Machine-learning estimates, not calculations

- SrMg(100) on top of ScAl3(111): ML-predicted r²SCAN+rVV10 work of separation 1.58 J/m²
- AgMg(110) coating on LiYF4(101) (scheelite type): ML-predicted r²SCAN+rVV10 (remark: this method failed a lab check: a work of adhesion's change between two substrates) work of separation 0.54 J/m²
- P63mc BeO(0001)A on Pnnm RuAs2(010): ML-predicted r²SCAN+rVV10 work of separation 1.16 J/m²
- TaB(001) on top of PtSb(10-10): ML-predicted r²SCAN+rVV10 work of separation 2.62 J/m²
- Pm-3m BaSnO3(110) on F-43m GaAs(100): ML-predicted r²SCAN+rVV10 work of separation 1.02 J/m²
- SrSn(111) on top of Pm(0001): ML-predicted r²SCAN+rVV10 work of separation 1.51 J/m²
- Er(10-11) on top of YPO4(100): ML-predicted r²SCAN+rVV10 (remark: this method failed a lab check: work of separation) work of separation 1.69 J/m²
- I4/mmm Pt2Si(100) on C2/c Ta2O5(110): ML-predicted r²SCAN+rVV10 (remark: this method failed a lab check: work of separation) work of separation 1.12 J/m²
- BiOCl(001) on top of WS2(0001): ML-predicted r²SCAN+rVV10 work of separation 0.25 J/m²
- RbLaS2(0001) on top of La2O2Te(102): ML-predicted r²SCAN+rVV10 work of separation 0.56 J/m²
- TaP(103) on top of Sr2NBr(10-14): ML-predicted r²SCAN+rVV10 (remark: this method failed a lab check: work of separation) work of separation 1.04 J/m²
- WSi2(101) on top of CuAl2(110): ML-predicted r²SCAN+rVV10 work of separation 2.96 J/m²
- Zn(10-10) on top of NdPt2(111): ML-predicted r²SCAN+rVV10 work of separation 2.86 J/m²
- Ag(110) on top of Fe3O4(111): ML-predicted r²SCAN+rVV10 work of separation 1.87 J/m²
- P63/mmc Ti(10-11) on Pmc21 InGaN2(100) [wurtzite (11-20)]: ML-predicted r²SCAN+rVV10 (remark: this method failed a lab check: work of separation) work of separation 3.91 J/m²
- Hf2N2S(01-11) on top of KInTe2(110): ML-predicted r²SCAN+rVV10 work of separation 0.36 J/m²